ML-r²SCAN+U predicts that ZnGaFeO4 [R-3m, rhombohedral] has a Debye temperature of the mean phonon frequency of 686 K.
ML-r²SCAN+rVV10 gives Cs5K3Ga2Te4S3 [C2] a Debye temperature of the mean phonon frequency of 207 K.
ML-r²SCAN gives Mo3S4 [P-6m2] a Debye temperature of the mean phonon frequency of 503 K.
ML-r²SCAN+rVV10 gives Na2Pb2O3 [I213] a Debye temperature of the mean phonon frequency of 426 K.
ML-r²SCAN+U gives K5NaBi2(SeO4)6 [C2/m] a Debye temperature of the mean phonon frequency of 660 K.
ML-r²SCAN predicts that SrSnV2O8 [C2/c, monoclinic] has a Debye temperature of the mean phonon frequency of 751 K.
ML-r²SCAN+rVV10 predicts that Sn3AsSe4I [P63mc, hexagonal] has a Debye temperature of the mean phonon frequency of 227 K.
ML-r²SCAN gives Dy2MgSiO6 [P21/c, monoclinic] a Debye temperature of the mean phonon frequency of 768 K.
ML-r²SCAN predicts that BaMg3(V2O7)2 [P21/c, monoclinic] has a Debye temperature of the mean phonon frequency of 781 K.
ML-r²SCAN gives Lu4TiSi2O9F6 [Cmcm, orthorhombic] a Debye temperature of the mean phonon frequency of 729 K.
ML-r²SCAN+U+rVV10 gives CoMoSO6 [P21212] a Debye temperature of the mean phonon frequency of 860 K.
ML-r²SCAN+U predicts that Cs5NaCe2(SO4)6 [C2/m, monoclinic] has a Debye temperature of the mean phonon frequency of 843 K.
ML-r²SCAN+rVV10 gives In7GaSb8 [F-43m, cubic] a Debye temperature of the mean phonon frequency of 231 K.
ML-r²SCAN gives SrCaSi [P4/nmm, tetragonal] a Debye temperature of the mean phonon frequency of 293 K.
ML-r²SCAN predicts that MgSiO3 [R-3c] has a Debye temperature of the mean phonon frequency of 955 K.
ML-r²SCAN+rVV10 predicts that Ba2LaAlTe5 [Cmc21] has a Debye temperature of the mean phonon frequency of 209 K.
ML-r²SCAN gives RbPO2NH [R-3, rhombohedral] a Debye temperature of the mean phonon frequency of 1286 K.
ML-r²SCAN predicts that Rh2O2(SeO4) [Ccce, orthorhombic] has a Debye temperature of the mean phonon frequency of 781 K.
ML-r²SCAN gives ZnBe5 [F-43m, cubic] a Debye temperature of the mean phonon frequency of 840 K.
ML-r²SCAN gives BaSrAgZn [P-1] a Debye temperature of the mean phonon frequency of 156 K.
ML-r²SCAN gives ZrTiN2 [P4/mmm, tetragonal] a Debye temperature of the mean phonon frequency of 661 K.
ML-r²SCAN+rVV10 predicts that tin sesquioxide [R-3, rhombohedral] has a Debye temperature of the mean phonon frequency of 629 K.
ML-r²SCAN+rVV10 predicts that ScBiSe3 [R3m, rhombohedral] has a Debye temperature of the mean phonon frequency of 258 K.
ML-r²SCAN+rVV10 predicts that Tl2PbZrSe4 [I-42m] has a Debye temperature of the mean phonon frequency of 185 K.
ML-r²SCAN+U gives Ni2FeCuO6 [R3, rhombohedral] a Debye temperature of the mean phonon frequency of 713 K.
ML-r²SCAN predicts that Ti8Te [P-62m] has a Debye temperature of the mean phonon frequency of 366 K.
ML-r²SCAN predicts that Ag3BiMg2O6 [C2/m] has a Debye temperature of the mean phonon frequency of 600 K.
ML-r²SCAN+rVV10 gives Mg3SnSe4 [Pmn21, orthorhombic] a Debye temperature of the mean phonon frequency of 315 K.
ML-r²SCAN gives Sc5O2NSe4 [C2/m, monoclinic] a Debye temperature of the mean phonon frequency of 494 K.
ML-r²SCAN gives Cd2AlCr3S8 [R-3m] a Debye temperature of the mean phonon frequency of 461 K.
ML-r²SCAN predicts that HfTiAs2 [I41/amd, tetragonal] has a Debye temperature of the mean phonon frequency of 322 K.
ML-r²SCAN gives BaGaO(BO3) [Pnma] a Debye temperature of the mean phonon frequency of 862 K.